Estimated by a model fitted to DFT

delafossite PtCoO$_2$(01-12) on top of cubic TiRu(110) / estimated r2SCAN+rVV10 / work of separation (WoS) 3.87 J/m2
cubic Laves phase PrPt$_2$(110) on top of cubic SiC$_2$N$_4$(110) / estimated r2SCAN+rVV10 (remark: this method failed a lab check: work of separation) / work of separation (WoS) 1.24 J/m2
fcc Ag(110) on top of cubic ScPd$_3$(100) / estimated r2SCAN+rVV10 / work of separation (WoS) 2.82 J/m2
bcc V(110) on top of monoclinic Ga$_4$GeO$_8$(001) / estimated r2SCAN+rVV10 (remark: this method failed a lab check: work of separation) / work of separation (WoS) 3.99 J/m2
trigonal Sc$_2$C(0001) on top of hexagonal MgTe(10-10) / estimated r2SCAN+rVV10 (remark: this method failed a lab check: work of separation) / work of separation (WoS) 1.31 J/m2
orthorhombic CaTi$_2$O$_4$(021) on top of zircon-type YVO$_4$(100) / estimated r2SCAN+rVV10 (remark: this method failed a lab check: work of separation) / work of separation (WoS) 2.19 J/m2
tetragonal ZrO$_2$(101) on top of orthorhombic InOF(011) / estimated r2SCAN+rVV10 / work of separation (WoS) 2.06 J/m2
CaCd2Sb2(01-11)/BaNiO3(10-10) interface / estimated r2SCAN+rVV10 / work of separation (WoS) 0.25 J/m2
Fm-3m SrF2(111) on Pm-3m BaSnO3(100) / estimated r2SCAN+rVV10 / work of separation (WoS) 0.61 J/m2
orthorhombic Ru$_4$Si$_3$(010) on top of orthorhombic SrCO$_3$(001) / estimated r2SCAN+rVV10 (remark: this method failed a lab check: work of separation) / work of separation (WoS) 0.52 J/m2
bcc W(111) on top of cubic Ti$_2$C(111) / estimated r2SCAN+rVV10 / work of separation (WoS) 4.63 J/m2
Im-3m Mo(111) on P6/mmm YSi2(10-10) / estimated r2SCAN+rVV10 / work of separation (WoS) 4.11 J/m2
half-Heusler LiAlGe(110) on top of rhombohedral RbSmSe$_2$(10-14) / estimated r2SCAN+rVV10 / work of separation (WoS) 0.67 J/m2
cubic ScAl$_3$(110) on top of cubic SrHg(110) / estimated r2SCAN+rVV10 / work of separation (WoS) 1.82 J/m2
orthorhombic Co$_2$Si(101) on top of orthorhombic BaCu$_2$Se$_2$(100) / estimated r2SCAN+rVV10 (remark: this method failed a lab check: work of separation) / work of separation (WoS) 2.47 J/m2
α-Pt$_2$Si(100) on top of tetragonal ZnCN$_2$(110) / estimated r2SCAN+rVV10 (remark: this method failed a lab check: work of separation) / work of separation (WoS) 0.72 J/m2
WC-type MoP(10-10) on top of cubic TbNiSb(110) / estimated r2SCAN+rVV10 (remark: this method failed a lab check: work of separation) / work of separation (WoS) 2.34 J/m2
γ-Sr$_2$GeSe$_4$(100) on top of rhombohedral LaSb$_5$O$_{12}$(10-14) / estimated r2SCAN+rVV10 / work of separation (WoS) 0.93 J/m2
rhombohedral RbDyO$_2$(0001) on top of hexagonal CaIn$_2$P$_2$(0001) / estimated r2SCAN+rVV10 / work of separation (WoS) 0.44 J/m2
P42/mnm RuO2(110) on Pnnm NiSb2(101) / estimated r2SCAN+rVV10 / work of separation (WoS) 1.53 J/m2
R-3 Ba2BiSbO6(01-12) on Fm-3m KCl(100) / estimated r2SCAN+rVV10 / work of separation (WoS) 0.43 J/m2
Cmc21 WP2(021) on Im-3m K(110) / estimated r2SCAN+rVV10 / work of separation (WoS) 1.51 J/m2
fcc Au(100) on top of bcc Li(111) / estimated r2SCAN+rVV10 / work of separation (WoS) 2.86 J/m2
cubic ScPt(110) on top of cubic MgAu(111) / estimated r2SCAN+rVV10 / work of separation (WoS) 2.04 J/m2